LuOs on amorphous ZrO2 with 7 O/nm² between them / ML-DFT (r2SCAN) (remark: a learned potential made the glass) / unrelaxed work of separation: 4.03 J/m²
Ba3Zn4Si4 (space group Immm), (103) surface / ML-RPBE / adsorption energy of N by RPBE: -0.35 eV
interface between TaPd₃ and InAs (100) / ML-r2SCAN with HSE06 band edges (remark: this method failed a lab check) / electron barrier: -0.29 eV
Pt5CdGe (space group P4/mmm), (111) surface / ML-DFT (r2SCAN) / work function: 5.00 eV
Br₁₂ReTe₂ (space group P1̄), (1̄15) surface / ML-r2SCAN+rVV10 / surface energy: 0.16 J/m²
InP/AlAs heterojunction, pseudomorphic on ZnS₀.₄Te₀.₆(110) / ML-HSE06+SOC (remark: this method failed a lab check) / hole barrier from the first layer into the second: 0.08 eV
KSmTe₂ (space group R3̄m), point defect Sb_Te / an ML model of the study of a defect (r2SCAN+rVV10, against HSE06's band edges, with one trapped carrier's self-interaction removed) (remark: further charges may be stable) / defect's formation energy in mid-gap, under the growth that favours it: 0.85 eV
LaMnSbO (space group P4/nmm), (102) surface, from the bulk band edges / ML-hybrid DFT (HSE06) / ionization potential: 4.06 eV
Pb2ZrTcO6 (space group P21/c) / ML-DFT (r2SCAN) (remark: without LO-TO splitting) / highest zone-center phonon frequency: 740 cm⁻¹
TiNbBiOx glass (Ti:Nb:Bi = 61:21:18) / ML-r2SCAN with HSE06's shift (remark: a learned potential made the glass; this method failed a lab check) / predicted Tauc gap: 3.83 eV
R-3 BaSnF6(10-10) on F-43m GaN(100) / ML-r2SCAN+rVV10 with HSE06 band edges / valence offset (film less substrate): -4.78 eV
Bi2TeS2 (space group R-3m), (01-111) surface, from the bulk band edges / ML-hybrid DFT (HSE06) / ionization potential: 5.70 eV
vanadium oxytrifluoride (space group P2₁/c) / ML-hybrid DFT (HSE06) / electronic permittivity: 2.51
Sc2NiRh (space group Fm-3m) / ML-DFT (r2SCAN) / shear modulus: 43.7 GPa
boron yttrium oxide glass (B₀.₈₈Y₀.₁₂O₁.₅) / ML-r2SCAN+rVV10 (remark: a learned potential made the glass) / density: 2.52 g/cm³
BaSrCl2F2 (space group P4332) / ML-DFT (r2SCAN) / shear modulus: 20.7 GPa
O₈Se₂TlY (space group C2) / ML-DFT (r2SCAN) (remark: without LO-TO splitting) / highest zone-center phonon frequency: 922 cm⁻¹
Ga₁₆GeMg₈N₃₂Si₇ (space group R3̄) / ML-hybrid DFT (HSE06) / electronic permittivity: 4.61
CuLiS₁₀Sr₄Y₂ (space group P4mm) / ML-DFT (r2SCAN) / formation energy: -1.83 eV per atom
TiTaOx glass (Ti:Ta = 57:43) / ML-r2SCAN with HSE06's shift (remark: a learned potential made the glass; this method failed a lab check) / predicted Tauc gap: 4.19 eV
KLaSe₄Ti (space group P2₁/m) / ML-r2SCAN+rVV10 / mean electron effective mass: 2.02 electron masses
InP/GaSb₀.₁₂₅As₀.₈₇₅ heterojunction, pseudomorphic on InP(001) / ML-HSE06+SOC (remark: this method failed a lab check) / electron barrier from the first layer into the second: -0.13 eV
Al₂O₆Sr (space group P3̄1m), strontium vacancy diffusion, ion charge: 2, path: the easiest / ML-r2SCAN on a learned potential's paths / migration barrier: 2.15 eV
BaLa2MnO5 (space group I4/mcm) / ML-DFT (r2SCAN) / electronic permittivity by r2SCAN: 4.72